Estimated by a model fitted to DFT

ML-predicted HSE06 run on zinc-blende ZnTe, P on Te's site next to Sb on Zn's site finished: energy lowering upon pairing, P_Te(-1) + Sb_Zn(+1) → P_Te–Sb_Zn(0) = 0.77 eV
ML-HSE06 run on monoclinic HfO2, interstitial Fe as a nearest neighbour of the F interstitial (remark: shallow levels aren't counted) finished: +3/+2 ionization level above the VBM = 0.9 eV
estimated HSE06 run on 3C-SiC, chlorine in place of one carbon atom beside gold substituting for carbon (remark: shallow levels aren't counted) finished: transition level above valence band (0/-1) = 2.21 eV
ML-predicted DFT-HSE06 run on c-silicon, interstitial Cl next to interstitial vanadium finished: binding energy E_b for neutral defects (positive means attraction) = 1.41 eV